A fitted model's guesses for known or invented materials:

The (10-12) surface of Tb2O2S (P-3m1) was studied in ML-RPBE, where its adsorption energy of H by RPBE equals 1.2 eV.
The (0 0 1) facet of orthorhombic Y5MgCo2 (Immm) was studied in ML-r²SCAN, where its work function equals 3.1 eV.